Output of a DFT surrogate for real and hypothetical materials:

ML-r²SCAN+rVV10 with HSE06 band edges run on Bi3O2S3 (I4/mmm), magnesium substituting for oxygen, in the growth regime where the defect forms most readily (remark: further charges may be stable) finished: E_form (EF at midgap) = 3.07 eV
ML-r²SCAN with HSE06 band edges run on 4H-SiC (0001) covered by Hf2Au (remark: this method failed a lab check) finished: φBn = 1.21 eV
ML-r²SCAN run on TlCrGeS3 (P21/m), (100) surface plane finished: specific surface energy = 0.16 J/m^2
ML-r²SCAN run on Sr2La3AlGa4O14 (Cc) finished: shear modulus = 55 GPa
ML-r²SCAN run on Rb4Zn4SbAs3O16 (Pmmm) (remark: without LO-TO splitting) finished: highest phonon wavenumber at q = 0 (without LO–TO splitting) = 895 1/cm
ML-r²SCAN run on AlSb (110) covered by WC finished: specific interfacial energy = 2.41 J/m^2
ML-r²SCAN run on L21 Ru2VGa finished: bulk modulus B0 = 264 GPa
ML-r²SCAN run on Ba5Tc3O15Cl (P63cm) finished: effective mass of electrons = 26.8 m0
ML-r²SCAN+rVV10 with HSE06 band edges run on film of V2AlC (0001) [P63/mmc] on Cu2CdSnS4 (001) [I-42m] (remark: this method failed a lab check) finished: φBn = 0.47 eV
ML-r²SCAN+rVV10 run on monolayer PdSe2 on NbSe2 finished: unrelaxed W_sep = 0.30 J/m^2
ML-r²SCAN+rVV10 run on Ca2HBr2F (Fmmm) finished: bulk modulus B0 = 33.2 GPa
ML-HSE06 on a learned potential's paths run on Li4Se3 (Pnnm), Se migration by the interstitial mechanism, path: the easiest finished: diffusion barrier = 0.54 eV
ML-r²SCAN+rVV10 run on Pt3Sn (111)/monolayer SnO contact finished: unrelaxed W_sep = 1.92 J/m^2
ML-r²SCAN+U run on Ba2ReO3N (Immm), rhenium–barium anti-site defect pair, charge: 0 finished: energy cost of swapping two nearby atoms = 7.17 eV
ML-r²SCAN run on MgZrSc3Fe4Cu (Imma), (110) surface finished: specific surface energy = 1.64 J/m^2
ML-r²SCAN run on Zn2As2O7 (P21/c) finished: bulk modulus B0 = 107 GPa
ML-r²SCAN run on GaAsO3 (C2/c), (31-1) surface plane, from the bulk band edges finished: valence band maximum below the vacuum level = 7.01 eV
ML-r²SCAN+rVV10 with HSE06 band edges run on monolayer PtS2 on NbC(100) (remark: this method failed a lab check) finished: φBn = 0.70 eV
ML-HSE06+SOC run on junction between AlGaAs (Al fraction 0.25) and GaAsSb (Sb fraction 0.1875), strained to GaAs0.375P0.625 (001) (remark: this method failed a lab check) finished: VBO (Al0.25Ga0.75As − GaAs0.8125Sb0.1875) = -0.48 eV
ML-r²SCAN+rVV10 with HSE06 band edges run on CsF (100) [Fm-3m]/AgGaS2 (110) [I-42d] heterojunction, coincidence cell 2 finished: VBO (CsF − AgGaS2) = -1.41 eV
ML-r²SCAN+rVV10 run on AlGa3N4 (010) [Cm] [wurtzite (11-20)] on TiSi (210) [Pnma] (remark: this method failed a lab check) finished: work of separation = 2.11 J/m^2
ML-r²SCAN with HSE06's shift run on amorphous AlSbTeSe (atomic ratio Al:Sb:Te:Se = 10:24:12:54) (remark: a learned potential made the glass; this method failed a lab check) finished: predicted Tauc bandgap Eg = 1.22 eV
an ML model of a learned potential run on amorphous Si–Sc–Y–O–N (21.8 at.% Si, 10.3 at.% Sc, 6.1 at.% Y, 48.8 at.% O and 13 at.% N) finished: mass density (ρ) = 3.33 g/cc
ML-r²SCAN run on F-terminated diamond (111) covered by Rh finished: specific interfacial energy = -3.17 J/m^2